Estimated by a model fitted to DFT

According to ML-estimated HSE06, the Ba_Hf-O_i complex in monoclinic HfO2 has a binding energy (positive if they attract) (Ba_Hf(-2) + O_i(0) → Ba_Hf–O_i(-2)) of 0.97 eV. At the ML-estimated HSE06 level, the C-on-S substitution adjacent to a single P atom replacing S in sphalerite (ZnS) shows a binding energy (positive if they attract) (Fermi level at the conduction band's bottom) of -0.56 eV. According to surrogate HSE06, a complex of Zr occupying one Al site and Y on the Al sublattice at nearest-neighbour separation in α-Al2O3 has a defect-pair binding energy for Y_Al(+1) + Zr_Al(+1) → Y_Al–Zr_Al(+2) of -0.09 eV. According to ML-predicted HSE06, P on C's site next to interstitial Cl in C (Fd-3m) has a binding energy (positive if they attract) (Fermi level at the valence band's top) of -1.18 eV. At the ML-DFT-HSE06 level, the vanadium interstitial neighboring P on a lattice site in α-germanium shows a pairing energy for P$_{Ge}^{•}$ + vanadium$_{i}^{•}$ → (P$_{Ge}$–vanadium$_{i}$)$^{••}$ (> 0 is attractive) of -0.14 eV. According to ML-predicted HSE06, the Ge_La-Mo_La complex in hexagonal La2O3 (P-3m1) has a binding energy of the complex formed via Ge_La(-1) + Mo_La(-1) → Ge_La–Mo_La(-2) of 0.52 eV. At the ML-estimated HSE06 level, a missing Zn atom beside substitutional Sc on the Ga sublattice in crystalline InGaZnO4, with Ga and Zn ordered in rows shows a Fermi-level-dependent binding energy at the valence band's top of -0.03 eV. At the estimated HSE06 level, a complex of an extra, interstitial C atom and a Ni interstitial in silicon shows a binding energy (attraction positive) for C_i(-1) + Ni_i(0) → C_i–Ni_i(-1) of 0.92 eV.